These calculated values have been blurred a little, so none is exact

| Formula | Space group | System | Functional | Remark | Result |
|---|---|---|---|---|---|
| α-quartz SiO2 | - | one K atom in an interstitial position and Mg occupying one Si site on neighbouring sites | approximate HSE06 | the host may rearrange around Mg_Si–K_i(-3); Mg_Si–K_i(-3) may not be converged; at or just beyond a band edge in HSE06 | -1/-3 level relative to the VBM 7.74 eV |
| sapphire (Al2O3) | - | Ga occupying one Al site directly beside Y substituting for Al | approximate HSE06 | some electrons of Ga_Al(-2) may be the host's own | binding energy evaluated at the conduction band's bottom 0.19 eV |
| Si | Fd-3m | As migration by the vacancy mechanism, diamond-cubic, on Si's site, paired with a vacancy of Si, charge 0, unpaired electrons: 1 | approximate r2SCAN | - | migration barrier (in all three dimensions) 0.9 eV |
| Hf0.5Zr0.5O2 in hafnia's polar orthorhombic form, with Hf and Zr in alternate (001) planes | - | nearest-neighbour configuration of a vacancy left by a missing Hf atom and the Ta_Hf substitutional defect | approximate HSE06 | Ta_Hf–v_Hf(-5) may not be converged; some electrons of Ta_Hf(-4) may be the host's own; v_Hf can rearrange into a lower defect | binding energy at E_F = the conduction band's bottom -1.47 eV |